A fitted model's guesses for materials that may not exist (not first-principles results):

[ML-r²SCAN with HSE06's shift] amorphous P11Sn89 (remark: a learned potential made the glass; this method failed a lab check): estimated Tauc optical gap = 0.36 eV
[ML-r²SCAN+rVV10] amorphous Sr37Hf33Zr21Ti9 oxide (remark: a learned potential made the glass): volumetric mass density = 6.11 g/cm^3
[ML-r²SCAN] Si (001)/ZrZn2 interface: areal energy density of the interface = 0.26 J m-2
[ML-r²SCAN with HSE06 band edges] CsCO2N5 in R-3, C(Cs) (remark: further charges may be stable): (+/0) donor level above the valence band = 2.15 eV
[ML-r²SCAN+rVV10] Si21.1Na11.4Mg9.7O57.7 glass (remark: a learned potential made the glass): tensile modulus = 66 GPa
[ML-r²SCAN] Se in Fm-3m, B in dilute solid solution: solution energy relative to the elemental solute = 0.09 eV
[ML-r²SCAN+rVV10] 2L-CoAsS3 (remark: this method failed a lab check): interfacial work of separation = 0.347 J m-2
[ML-r²SCAN with HSE06 band edges] CuAlTeS in Cc, P(S), at the chemical potential limit most favorable to the defect (remark: further charges may be stable): defect formation enthalpy with the Fermi energy at midgap = 0.35 eV
[ML-HSE06+SOC] HgxCd1−xS (x = 0.0625)/AlxGa1−xAs (x = 0.875) heterojunction on a (001) GaAs substrate (remark: this method failed a lab check): valence band step from Al0.875Ga0.125As to Hg0.0625Cd0.9375S = -0.93 eV
[ML-HSE] Mn5Sn(PO4)6 in P1: clamped-ion dielectric permittivity ε(∞) = 3.38
[an ML model of the study of a defect (r²SCAN+rVV10, against HSE06's band edges)] InGa2As3 in Cc, Au(In) (remark: further charges may be stable): formation energy of the defect with the Fermi level at mid-gap, under growth conditions that favour it = 1.64 eV
[ML-HSE06+SOC] In0.1875Al0.375Ga0.4375N/Mg0.1875Cd0.1875Zn0.625O heterojunction on a (0001) ZnO substrate (remark: this method failed a lab check): valence band step from Mg0.1875Cd0.1875Zn0.625O to In0.1875Al0.375Ga0.4375N = -0.04 eV